Estimates from a network trained on simulations for materials that may not exist (not simulated directly)

We ran ML-r²SCAN on Cu5Ga2Al [I4/mmm] and found that its atomization energy per atom is 3.7 eV atom⁻¹.

When MgMo2SnAs6 [No. 164] is calculated with ML-r²SCAN, the atomization energy per atom is 3.6 eV atom⁻¹.

When Zn4Fe4SnGe3 [No. 2] is calculated with ML-r²SCAN, the atomization energy per atom is 3.2 eV atom⁻¹.

We ran ML-r²SCAN on HfV7C2N3 [No. 1] and found that its atomization energy per atom is 6.2 eV atom⁻¹.